Estimated by a model fitted to DFT

| compound | functional | remark | W_sep [J/m²] |
|---|---|---|---|
| Mg(0001) on OsO2(110) | surrogate r2SCAN+rVV10 | this method has passed no lab check, and failed one on pairs that react | 2.77 |
| Re(0001) on corundum-type Ga2O3(0001) | surrogate r2SCAN+rVV10 | this method failed a lab check: a work of adhesion's change between two substrates | 1.44 |